1. ordered CaCd0.5Zn0.5S2 (space group I-4): ML-r2SCAN+rVV10 formation energy -1.48 eV/atom
2. Ba2MoO5 (010) (space group P1), from the bulk band edges: ML-r2SCAN meta-GGA ionization energy 5.20 eV
3. Nb2Ir2GaSb (space group I-42d): ML-r2SCAN meta-GGA (remark: without LO-TO splitting) highest zone-center phonon frequency 245 cm-1
4. CsCaWReO8 (space group P3m1): ML-r2SCAN meta-GGA bulk modulus 24.2 GPa
5. P-3m1 SnSe2(0001) on Cmcm YGe3(021): ML-r2SCAN+rVV10 (remark: this method failed a lab check) work of separation 0.93 J/m²
6. CoNi6Ga (space group P-6m2): ML-r2SCAN meta-GGA shear modulus 86 GPa
7. 1L-h-BN supported on TaC(100): ML-r2SCAN+rVV10 with HSE06 band edges (remark: this method failed a lab check) electron barrier 2.00 eV
8. W5Si3/O-terminated diamond(111) interface: ML-r2SCAN with HSE06 band edges (remark: this method failed a lab check) electron barrier 3.02 eV